formula  space group  case  method  remark  result
orthorhombic Ba2MgPd2Cu  Ibam, orthorhombic  -  ML-r²SCAN+rVV10  -  incompressibility 33.8 GPa
monoclinic InMoSe(001) surface  Pm, monoclinic  -  ML-r²SCAN+rVV10  -  E_surf 0.39 J/m²
trigonal Ta6Nb12V3GeC15(10-11) surface  P-31m, trigonal  -  ML-DFT-PBEsol  -  E_surf 2.58 J/m²
orthorhombic LiCu2PSe4  Pmn21, orthorhombic  -  ML-DFT-HSE06  -  estimated electronic band gap 1.76 eV
Ni3Sn4 on N-terminated diamond(111)  -  -  ML-r²SCAN with HSE06 band edges  this method failed a lab check  n-type barrier height 0.70 eV
InAsP (37.5% P)–AlGaSb (31.25% Al) heterointerface, (001) orientation, at the in-plane lattice constant of GaSb  -  -  ML-HSE06 + spin-orbit coupling  this method failed a lab check  E_c(Al0.3125Ga0.6875Sb) - E_c(InAs0.625P0.375) 1.00 eV
orthorhombic ZrThSi2  Pbam, orthorhombic  neutral zirconium vacancy defect (v_Zr), zirconium chemical potential at its upper limit  ML-DFT-r2SCAN  -  defect formation enthalpy ΔH_f 3.44 eV
orthorhombic Mn2HfMoO6  Pmmm, orthorhombic  -  ML-DFT-HSE06  -  estimated electronic band gap 1.88 eV
trigonal SrSeGe2  P-3m1, trigonal  -  ML-DFT-r2SCAN  -  plasma frequency ω_p 1.23 eV
orthorhombic NaH2SeI  Pmma, orthorhombic  -  ML-DFT-r2SCAN  -  ε_elec from r2SCAN 3.03
monoclinic Rb2O2·8H2O(100) surface  C2/c, monoclinic  from the bulk band edges  ML-r²SCAN+rVV10  -  ionization potential (IP) 4.73 eV
triclinic BeZn2Al2N4  P-1, triclinic  -  ML-DFT-HSE06  -  ion-clamped dielectric constant 4.80
monoclinic palladium selenate (PdSeO4)  C2/c, monoclinic  nitrogen substitutional on oxygen (N_O)  ML-DFT-HSE06  further charges may be stable  E(0/−) - E_VBM 2.34 eV
hexagonal Mn2PdAs3(10-12) surface  P63/mmc, hexagonal  -  ML-DFT-r2SCAN  -  E_surf 0.81 J/m²
TaSe3(10-2) on a MgO(100) substrate  -  -  ML-r²SCAN+rVV10 with HSE06 band edges  this method failed a lab check  n-type barrier height 5.21 eV
ZrPt3–Cd2SeTe(001) interface  -  -  ML-r²SCAN with HSE06 band edges  this method failed a lab check  n-type barrier height 0.13 eV